Li2ZnF4 [#227] by ML-r²SCAN+rVV10, quasi-harmonic to first order → direction-averaged linear expansion coefficient αL(300 K) computed with the r2SCAN functional 24.7 ppm/K
KBiO2 [#15], point defect V_O[0], O-rich growth conditions by ML-r2SCAN meta-GGA → formation energy E_f 3.37 eV